Estimates from a network trained on simulations for real and hypothetical materials (not first-principles results)

[ML-r2SCAN] La3MgPt (C2/m): intensity reflection coefficient at 650 nm = 64.3 %